strontium oxide (SrO) (Fm-3m), (1 1 0) facet by ML-r2SCAN -> E_SS − E_V (filled surface states) 0.48 eV
Ir2 La5 O12 (C2/m) by ML-r2SCAN -> energy by which FM order is favored over the best competing order -7 meV per magnetic atom
Cu1 Pd1 S4 (P-1) by ML-r2SCAN+rVV10 -> ε″(633 nm) 8
N2 Sn1 Sr1 (Pna21), T/K = 300 by ML-r2SCAN -> ω at 90% κ_ph accumulation 140 cm^-1